Provenance: each value below was estimated by a machine-learned model emulating the named method, and none was calculated or measured. Some random noise has been added.

Note that the ML-predicted r2SCAN segregation energy (energy change on moving the dopant from inside the semiconductor to its most stable interface site) for an extra zirconium atom between lattice sites at the junction of HfGe and silicon(100) (remark: an idealized interface) is -3.21 eV.
Going by ML-predicted r2SCAN, the interfacial dopant segregation energy for nickel at an interstitial site located at the silicon(100)/gadolinium (hcp) boundary (remark: an idealized interface) should be about -2.0 eV.
In the case of the C_i defect at the buried interface of gallium (α-gallium)-covered silicon(100) (remark: an idealized interface), the dopant segregation energy from ML-predicted r2SCAN is -1.7 eV.
For the interfacial segregation energy (energy at the preferred interface site, taking the semiconductor interior as zero) of the aluminum-on-Si substitution located at the Si$_{3}$Ge(001)/amorphous gallium oxide boundary (remark: an idealized interface; a learned potential made the glass), ML-predicted r2SCAN yields about -0.74 eV.
Here the best-site segregation energy (interface minus semiconductor interior) for tungsten at an interstitial site at an interface site in the ZrAg/silicon(100) stack (remark: an idealized interface) is given by ML-predicted r2SCAN as -3.45 eV.
Checked the ML-predicted r2SCAN best-site segregation energy for the ZrOs (relaxed from COD 1523503)/silicon(100) heterointerface hosting an extra niobium atom between lattice sites (remark: an idealized interface) and got -1.8 eV.
Estimated segregation energy (energy change on moving the dopant from inside the semiconductor to its most stable interface site) for tin substituting for Si at an interface site in the amorphous Ta$_{0.6}$Si$_{0.4}$O$_{2.3}$/silicon(100) stack (remark: an idealized interface; a learned potential made the glass) (ML-predicted r2SCAN): -0.2 eV.
